Values estimated by a neural network (not first-principles results):

Task: estimate the ML-r2SCAN+SOC result for monoclinic Al₂TeSCl₂ (space group Cm, No. 8).
Answer: r2SCAN gap with the coupling 2.8 eV